ML estimates for possibly hypothetical materials (not first-principles results).

Calculations on copper containing dissolved magnesium at 750 kelvin with ML-DFT-r2SCAN yield a free energy of grain boundary segregation of -0.45 eV. Calculations on tantalum containing dissolved lanthanum at 500 kelvin with ML-DFT-r2SCAN yield a free energy of grain boundary segregation of -1.36 eV. Calculations on aluminum containing dissolved manganese at 550 kelvin with ML-DFT-r2SCAN yield a free energy of grain boundary segregation of -0.10 eV. With ML-DFT-r2SCAN, we obtain for platinum containing dissolved carbon at 650 kelvin a free energy of grain boundary segregation of -0.34 eV. With ML-DFT-r2SCAN, we obtain for aluminum containing dissolved tantalum at 500 kelvin a free energy of grain boundary segregation of -0.32 eV. With ML-DFT-r2SCAN, we obtain for silver containing dissolved thallium at 600 kelvin a free energy of grain boundary segregation of -0.24 eV. With ML-DFT-r2SCAN, we obtain for nickel containing dissolved iodine at 500 kelvin a free energy of grain boundary segregation of -1.34 eV. Calculations on Tl in Cu at 450 K with ML-DFT-r2SCAN yield a free energy of grain boundary segregation of -0.76 eV. Calculations on nickel containing dissolved tantalum at 500 kelvin with ML-DFT-r2SCAN yield a free energy of grain boundary segregation of -0.52 eV. With ML-DFT-r2SCAN, we obtain for aluminum containing dissolved scandium at 550 kelvin a free energy of grain boundary segregation of -0.38 eV. With ML-DFT-r2SCAN, we obtain for aluminum containing dissolved tin at 700 kelvin a free energy of grain boundary segregation of -0.66 eV. With ML-DFT-r2SCAN, we obtain for nickel containing dissolved thallium at 400 kelvin a free energy of grain boundary segregation of -0.99 eV. With ML-DFT-r2SCAN, we obtain for molybdenum containing dissolved thallium at 800 kelvin a free energy of grain boundary segregation of -1.33 eV. With ML-DFT-r2SCAN, we obtain for platinum containing dissolved fluorine at 900 kelvin a free energy of grain boundary segregation of -0.57 eV. Calculations on tantalum containing dissolved yttrium at 700 kelvin with ML-DFT-r2SCAN yield a free energy of grain boundary segregation of -0.94 eV. Calculations on palladium containing dissolved cadmium at 750 kelvin with ML-DFT-r2SCAN yield a free energy of grain boundary segregation of -0.14 eV.